Neural-network predictions for known or invented materials.

Crystal	Space group	Theory	Vibrational free energy (298 K) [meV/atom]
K2Se2Sn	Ibam	ML-r2SCAN+rVV10	-62
CuScSeTe	R3m	ML-r2SCAN	-36